Within ML-r²SCAN, amorphous Ta83Zn17 oxide (remark: a learned potential made the glass) is found to have a static dielectric constant of 18.7. Within ML-r²SCAN, amorphous Fe47Bi43Nb10 oxide (remark: a learned potential made the glass) is found to have a static dielectric constant of 23.3. Within ML-r²SCAN, a-(In2O3)0.22(ZnO)0.378(SnO2)0.244(ZrO2)0.159 (remark: a learned potential made the glass) is found to have a static dielectric constant of 16.4. amorphous Sn38Al37Zn25 oxide was studied in ML-r²SCAN (remark: a learned potential made the glass), where its static dielectric constant equals 12.3. Within ML-r²SCAN, amorphous Bi24Ge7Si47Te22 (remark: a learned potential made the glass) is found to have a static dielectric constant of 21.0. Within ML-r²SCAN, amorphous Si-La-Sr-O (cation ratio Si:La:Sr = 75:14:11) (remark: a learned potential made the glass) is found to have a static dielectric constant of 7.37. a-(Al2O3)0.524(Y2O3)0.229(La2O3)0.152(HfO2)0.095 was studied in ML-r²SCAN (remark: a learned potential made the glass), where its static dielectric constant equals 14.3. a-(SiO2)0.701(Li2O)0.156(Al2O3)0.143 was studied in ML-r²SCAN (remark: a learned potential made the glass), where its static dielectric constant equals 5.56. Within ML-r²SCAN, a-(SnO2)0.601(Al2O3)0.266(Ga2O3)0.133 (remark: a learned potential made the glass) is found to have a static dielectric constant of 12.0. Within ML-r²SCAN, a-Ge27Sb36S37 (at.%) (remark: a learned potential made the glass) is found to have a static dielectric constant of 24.1. amorphous Hf69B31 oxynitride with 24% N was studied in ML-r²SCAN (remark: a learned potential made the glass), where its static dielectric constant equals 16.7. Within ML-r²SCAN, a-Ge4Si43Te53 (at.%) (remark: a learned potential made the glass) is found to have a static dielectric constant of 11.9. amorphous Al29Ag13Te58 was studied in ML-r²SCAN (remark: a learned potential made the glass), where its static dielectric constant equals 16.2. Within ML-r²SCAN, a-Ge51Si6Sb12Te31 (at.%) (remark: a learned potential made the glass) is found to have a static dielectric constant of 26.9. Within ML-r²SCAN, a-Zr21Si23Se56 (at.%) (remark: a learned potential made the glass) is found to have a static dielectric constant of 12.0. Within ML-r²SCAN, a-(La2O3)0.56(Al2O3)0.4(Ta2O5)0.04 (remark: a learned potential made the glass) is found to have a static dielectric constant of 18.8.